- MgIr2/GaAs (110) Schottky junction: ML-r²SCAN interfacial energy σ 0.63 J m-2
- monoclinic Na2NiRh2S6 (#12), (100) face, from the bulk band edges: ML-r²SCAN+rVV10 ionisation energy 4.97 eV
- cubic Si (silicon) (#227), B_Si defect: ML-HSE06 (remark: further charges may be stable) (-1/0) acceptor level above the valence band 0.05 eV
- tetragonal CrIr3Ti4 (#123), neutral V_Cr defect, chromium chemical potential at its upper limit: ML-r²SCAN energy of formation 1.30 eV
- NbPdAs8 (P-31c), (0001) surface: ML-r²SCAN+rVV10 workfunction 4.77 eV
- Co2TeBr2 (P-3m1): ML-r²SCAN+rVV10 ΔEf -0.32 eV/atom
- Er8CoGa3 (P63mc), (10-10) surface: ML-PBEsol γ_surf 1.32 J m-2
- tetragonal GaPdTa (#107), (110) face: ML-r²SCAN workfunction 4.55 eV
- tetragonal Ag2BInS4 (#82), V_B defect, optimal growth conditions for forming the defect: ML-r²SCAN with HSE06 band edges (remark: further charges may be stable) formation energy (EF = Eg/2) 1.90 eV
- monoclinic Ba3LiRbS10Zr3 (#15): ML-r²SCAN+rVV10 hole effective mass 1.39 m_0
- NbN (100) [Fm-3m]/InN (10-10) [P63mc]: ML-r²SCAN+rVV10 with HSE06 band edges (remark: this method failed a lab check) Schottky barrier to the conduction band -0.72 eV
- Y4In4O11 (C2): ML-r²SCAN hole effective mass 2.19 m_0
- monoclinic Cu3IrZn (#11), Ir interstitial migration, path: the easiest: ML-r²SCAN on a learned potential's paths activation barrier for hopping 0.77 eV
- Ag (111)/KBr (001): ML-r²SCAN+rVV10 with HSE06 band edges Schottky barrier to the conduction band 2.42 eV
- monoclinic Cs4O17Si4U3 (#8): ML-HSE06 high-frequency dielectric constant ε∞ 3.05
- tetragonal Cu2Ni3Y3 (#123), (110) face: ML-r²SCAN workfunction 3.29 eV
- rhombohedral Cs2NpO12W3 (#166): ML-r²SCAN hole effective mass 5.4 m_0
- 60.1SnO2·21.9SiO2·9.3In2O3·8.7ZnO glass: ML-r²SCAN+rVV10 (remark: a learned potential made the glass) formation energy relative to the pure elements -1.97 eV/atom
- monoclinic In3S3Sb (#8): ML-HSE06 high-frequency dielectric constant ε∞ 7.21
- triclinic Dy2K2O5Sn (#2): ML-r²SCAN optical dielectric constant calculated with r2SCAN 3.92
- orthorhombic C2N2Ta3W3 (#25): ML-r²SCAN modulus of rigidity (G) 233 GPa
- Sr2Mg3O5 (Immm), (121) surface: ML-r²SCAN γ_surf 1.08 J m-2
- SbS2 (P-3m1), (0001) surface: ML-r²SCAN+rVV10 workfunction 5.56 eV
- Ca2RhIr2 (Immm): ML-r²SCAN ρ(300 K) 13.7 μΩ cm
- orthorhombic GeLa2O4Se (#57), neutral V_Se defect, selenium chemical potential at its upper limit: ML-r²SCAN energy of formation 2.83 eV
- monolayer Bi2Te3 on TaSe2: ML-r²SCAN+rVV10 unrelaxed work of adhesion 0.27 J m-2
- Al0.875Ga0.125As/Al0.125Ga0.875P on In0.0625Ga0.9375P(001): ML-HSE06 + SOC (remark: this method failed a lab check) valence-band edge of Al0.875Ga0.125As above that of Al0.125Ga0.875P 0.24 eV
- tetragonal Hf3Si (#86): ML-PBEsol modulus of rigidity (G) 68 GPa
- monoclinic AsLa2S3SbSe3 (#14), (100) face: ML-r²SCAN ionisation energy 5.55 eV
- hexagonal Lu2MnO (#194): ML-r²SCAN+rVV10 B0 90 GPa
- In0.0625Al0.6875Ga0.25As0.75P0.25/Al0.5625Ga0.4375As0.6875Sb0.3125 on In0.625Ga0.375As(001): ML-HSE06 + SOC (remark: this method failed a lab check) conduction-band edge of Al0.5625Ga0.4375As0.6875Sb0.3125 above that of In0.0625Al0.6875Ga0.25As0.75P0.25 0.27 eV
- CoGa3/Ge (111) Schottky junction: ML-r²SCAN interfacial energy σ 0.77 J m-2